Surrogate-model predictions

According to surrogate r2SCAN, interstitial Mo diffusion in ZnSe [F-43m] (zinc-blende, charge +4) has a migration barrier of 1.55 eV.